Surrogate-model predictions

At the ML-predicted r2SCAN+rVV10 level, the NbIr (100)/SrSnO3 (001) interface (remark: this method failed a lab check: work of separation) shows an ideal work of separation of 3.47 J/m². At the ML-predicted r2SCAN+rVV10 level, the hexagonal Co (0001)/SrSn (001) interface shows an ideal work of separation of 1.86 J/m². According to ML-predicted r2SCAN+rVV10, Ce(111) on ZrO2(100) (polar orthorhombic hafnia structure) (remark: this method failed a lab check: a work of adhesion's change between two substrates) has an ideal work of separation of 2.06 J/m². According to ML-predicted r2SCAN+rVV10, the YSi (001)/Sr3GeO (010) interface (remark: this method failed a lab check: work of separation) has an ideal work of separation of 1.15 J/m². According to ML-predicted r2SCAN+rVV10, TiN (001) bonded to WO3 (010) (remark: this method failed a lab check: a work of adhesion's change between two substrates) has an ideal work of separation of 1.24 J/m². According to ML-predicted r2SCAN+rVV10, I41/amd TiO2(101) on R-3 CaPdF6(01-12) has an ideal work of separation of 0.62 J/m². At the ML-predicted r2SCAN+rVV10 level, the α-W (100)/MgAu (111) interface shows an ideal work of separation of 3.31 J/m². According to ML-predicted r2SCAN+rVV10, Y (0001) bonded to MoSi2 (001) (remark: this method has passed no lab check, and failed one on pairs that react) has an ideal work of separation of 3.8 J/m².